Surrogate-model predictions for materials that may not exist:

formula & space group & case & method & remark & result \\
\hline
La6Sn2SbSe3 & C2/m, no. 12 & - & ML-r2SCAN+rVV10 & - & predicted band gap Eg 0.00 eV \\
Pt2MnN4 & R-3m, no. 166 & Pt and Mn on each other's sites, charge: 0 & ML-r2SCAN+rVV10 & - & formation energy of a close antisite pair 0.98 eV \\
CaLa4O2Nb3 & R-3m, no. 166 & - & ML-r2SCAN+rVV10 & - & B0 71 GPa \\
C7H11NO5 & P-1, no. 2 & point defect V_O & ML-HSE06 & further charges may be stable & (0/−) charge transition level above the VBM 4.54 eV \\
Sr2Zr3O8 & C2/m, no. 12 & point defect N_O & ML-HSE06 & further charges may be stable & (0/−) charge transition level above the VBM 1.99 eV \\
Sc2P2O6 & P21/c & (110) surface & ML-r2SCAN+rVV10 & - & surface energy 0.69 J m⁻² \\
Sc2MoO6 & P321, no. 150 & - & ML-r²SCAN & - & modulus of rigidity 66 GPa \\
amorphous SiO2/HfO2 gate stack with 50% Ga–50% Pr oxide dipole layer & - & - & ML-r²SCAN & a learned potential made the glass; this method failed a lab check; the HfO2 is largely crystalline & ΔVth -0.331 V \\
Ti2Sc4HfO12 & P1 & neutral O vacancy, O-rich & ML-r²SCAN & - & energy of formation 6.10 eV \\
Zr-doped Ti at 650 K & - & - & ML-r²SCAN & - & free energy change per solute atom on segregation from the bulk to grain boundaries -0.16 eV \\
bismuth & C2/m, no. 12 & dilute Y solute & ML-r2SCAN+rVV10 & - & solution energy relative to the elemental solute -1.32 eV \\
Cd2ZnSe2S & Imm2, no. 44 & - & ML-r²SCAN & - & static dielectric constant κ 9.7 \\
P3121 BaZnO2(10-10) on I-42d CuGaS2(110) & - & - & ML-r2SCAN+rVV10 with HSE06 band edges & - & valence band lineup (BaZnO2 measured from CuGaS2) -1.41 eV \\
cubic Si (111) covered by cubic FeCo (110) & - & - & ML-r2SCAN+rVV10 with HSE06 band edges & this method failed a lab check & Ec − EF at the interface 0.56 eV \\
Al2SeS2 & I41md, no. 109 & - & ML-r2SCAN and r2SCAN+rVV10 & - & ε∞ 4.38 \\
non-crystalline HfAlGeZrON (20 at.% Hf, 15.3 at.% Al, 2.4 at.% Ge, 1.6 at.% Zr, 40.7 at.% O and 20.1 at.% N) & - & - & ML-r2SCAN+rVV10 & a learned potential made the glass & Young modulus 161 GPa \\